Estimates for ideal, clean interfaces

1. Rb2Se(111) [Fm-3m] on top of ZnS(110) [F-43m]: ML-estimated r²SCAN+rVV10 W_sep 0.21 J m-2
2. AgMg(110) coating on VB(111): ML-estimated r²SCAN+rVV10 (remark: this method has passed no lab check, and failed one on pairs that react) W_sep 2.45 J m-2
3. Fm-3m TaN(100) on P63/mmc LaSeF(10-12): ML-estimated r²SCAN+rVV10 (remark: this method failed a lab check: work of separation) W_sep 1.14 J m-2
4. SrMg(100) [Pm-3m] on top of PdGa(110) [P2_13]: ML-estimated r²SCAN+rVV10 W_sep 2.67 J m-2
5. Im-3m W(100) on Pm-3m K3OI(110): ML-estimated r²SCAN+rVV10 (remark: this method failed a lab check: work of separation) W_sep 0.37 J m-2
6. TiW(111) [Fd-3m] [bcc (111)] on top of BeTe(111)B [F-43m]: ML-estimated r²SCAN+rVV10 (remark: this method failed a lab check: work of separation) W_sep 2.38 J m-2
7. ZrSi2(001) [Cmcm] on top of Ti3Al(10-10) [P6_3/mmc]: ML-estimated r²SCAN+rVV10 W_sep 3.85 J m-2
8. I-42m Cu2CdSnTe4(001) on I4/mmm Ca4P2O(001): ML-estimated r²SCAN+rVV10 W_sep 0.85 J m-2
9. Pt3Sn(111) coating on GaN(11−20): ML-estimated r²SCAN+rVV10 (remark: this method failed its lab check) W_sep 2.1 J m-2
10. WS2(0001) [P6_3/mmc] on top of SrCuAs(11-20) [P6_3/mmc]: ML-estimated r²SCAN+rVV10 W_sep 0.52 J m-2
11. P-6m2 ZrTe(10-10) on Fm-3m SrS(100): ML-estimated r²SCAN+rVV10 (remark: this method failed a lab check: work of separation) W_sep 0.34 J m-2
12. ScB2(11-20) [P6/mmm] on top of Ta3N5(110) [Cmcm]: ML-estimated r²SCAN+rVV10 (remark: this method failed a lab check: work of separation) W_sep 3.76 J m-2
13. Cd(10-10) [P6_3/mmc] on top of IrSi(010) [Pnma]: ML-estimated r²SCAN+rVV10 W_sep 2.35 J m-2
14. I41/amd YSi2(001) on P4/mmm MnGa(001): ML-estimated r²SCAN+rVV10 W_sep 3.86 J m-2
15. I4/mmm TaNi2(110) on Fm-3m VH2(111): ML-estimated r²SCAN+rVV10 W_sep 3.4 J m-2
16. Ag(100) [Fm-3m] on top of Zr2Si(101) [I4/mcm]: ML-estimated r²SCAN+rVV10 W_sep 2.39 J m-2
17. P63/mmc Ho(10-10) on P63/mmc Tm(10-11): ML-estimated r²SCAN+rVV10 W_sep 2.31 J m-2
18. TiSb2(110) [I4/mcm] on top of Hf2Si(001) [I4/mcm]: ML-estimated r²SCAN+rVV10 W_sep 2.94 J m-2
19. Nb5Si3(100) [I4/mcm] on top of Ag(111) [Fm-3m]: ML-estimated r²SCAN+rVV10 W_sep 2.6 J m-2
20. InNbO4(110) [P2/c] on top of CaSO4(001) [Cmcm]: ML-estimated r²SCAN+rVV10 W_sep 0.55 J m-2
21. Fd-3m HfW2(110) on Im-3 CoSb3(110): ML-estimated r²SCAN+rVV10 (remark: this method failed a lab check: work of separation) W_sep 3.59 J m-2
22. P-3m1 La2O2S(0001) on P63/mmc CaIn2P2(0001): ML-estimated r²SCAN+rVV10 W_sep 0.82 J m-2
23. YPt3(100) [Pm-3m] on top of Hf2Si(211) [I4/mcm]: ML-estimated r²SCAN+rVV10 W_sep 5.03 J m-2
24. Cr3Si(100) [Pm-3n] on top of TiAl(110) [P4/mmm]: ML-estimated r²SCAN+rVV10 W_sep 3.8 J m-2
25. Rh2P(110) [Fm-3m] on top of CuGaS2(101) [I-42d]: ML-estimated r²SCAN+rVV10 (remark: this method failed a lab check: work of separation) W_sep 1.22 J m-2
26. Nb5Te4(100) [I4/m] on top of Bi2GeO5(100) [Cmc2_1]: ML-estimated r²SCAN+rVV10 (remark: this method failed a lab check: work of separation) W_sep 0.32 J m-2
27. Pd2Ge(11-21) [P-62m] on top of AgAlTe2(110) [I-42d]: ML-estimated r²SCAN+rVV10 (remark: this method failed a lab check: work of separation) W_sep 1.11 J m-2
28. LuTaO4(010) [P2/c] on top of TeO2(110) [P4_12_12]: ML-estimated r²SCAN+rVV10 W_sep 0.65 J m-2
29. ScRh3(100) [Pm-3m] on top of Hf3Si2(111) [P4/mbm]: ML-estimated r²SCAN+rVV10 W_sep 5.33 J m-2
30. Ta(110) [Im-3m] on top of In2Si2O7(010) [C2/m]: ML-estimated r²SCAN+rVV10 (remark: this method failed a lab check: work of separation) W_sep 2.85 J m-2
31. HfTe2(0001) [P-3m1] on top of LiCoO2(10-14) [R-3m]: ML-estimated r²SCAN+rVV10 (remark: this method failed a lab check: work of separation) W_sep 0.43 J m-2
32. Ag(111) on ZnF2(110) (rutile structure): ML-estimated r²SCAN+rVV10 (remark: this method failed a lab check: a work of adhesion's change between two substrates) W_sep 0.59 J m-2